Neural-network predictions for real and hypothetical materials (not calculations).

ML-r²SCAN shifted to the HSE06 gap run on YAlGeO (R-3m) finished: efficiency of an ideal solar cell 0.5 μm thick by direct absorption = 5 %
ML-r²SCAN+U shifted to the HSE06 gap run on Tl2RbVF6 (R-3m) finished: efficiency of an ideal solar cell 0.5 μm thick by direct absorption = 0 %
ML-r²SCAN shifted to the HSE06 gap run on YAgOTe (P4/nmm) finished: efficiency of an ideal solar cell 0.5 μm thick by direct absorption = 17 %
ML-r²SCAN+rVV10 shifted to the HSE06 gap run on K5Al3Se7 (Pbcn) finished: efficiency of an ideal solar cell 0.5 μm thick by direct absorption = 0 %
ML-r²SCAN+rVV10 shifted to the HSE06 gap run on CsAgSeBr6 (P312) finished: efficiency of an ideal solar cell 0.5 μm thick by direct absorption = 5 %
ML-r²SCAN+U shifted to the HSE06 gap run on MgCoO3 (P2_1/m) finished: efficiency of an ideal solar cell 0.5 μm thick by direct absorption = 12 %
ML-r²SCAN shifted to the HSE06 gap run on MgCoCrO4 (Imma) finished: efficiency of an ideal solar cell 0.5 μm thick by direct absorption = 1 %
ML-r²SCAN+rVV10 shifted to the HSE06 gap run on P14H10CNO8 (P-1) finished: efficiency of an ideal solar cell 0.5 μm thick by direct absorption = 6 %
ML-r²SCAN shifted to the HSE06 gap run on RaThN2 (P63/mmc) finished: efficiency of an ideal solar cell 0.5 μm thick by direct absorption = 21 %
ML-r²SCAN shifted to the HSE06 gap run on SrNd2O4 (Pnma) finished: efficiency of an ideal solar cell 0.5 μm thick by direct absorption = 0 %
ML-r²SCAN+U shifted to the HSE06 gap run on Hf15SnO32 (Im-3m) finished: efficiency of an ideal solar cell 0.5 μm thick by direct absorption = 0 %
ML-r²SCAN+rVV10 shifted to the HSE06 gap run on K6Rb2Mg3Te8 (P-62m) finished: efficiency of an ideal solar cell 0.5 μm thick by direct absorption = 11 %